Surrogate-model predictions

{"compound": "FeB (210) [Pnma] on a SrHfO₃ (010) [Pnma] substrate", "method": "estimated r2SCAN+rVV10", "remark": "this method failed a lab check: work of separation", "work of separation W_sep [J m-2]": 1.33}
{"compound": "ThNi₂ (101̄1) [P6/mmm] on an YCuS₂ (001) [Pnma] substrate", "method": "estimated r2SCAN+rVV10", "remark": "this method failed a lab check: work of separation", "work of separation W_sep [J m-2]": 1.29}